Sample: RbMoAsClO5. Known ML-estimated average atomic volume: 18.4 Å³.